1L BiOCl/NiAl (110) interface
functional: ML-r2SCAN+rVV10
unrelaxed work of separation: 0.25 J/m²

1L antimonene/Cu (110) interface
functional: ML-r2SCAN+rVV10
unrelaxed work of separation: 1.31 J/m²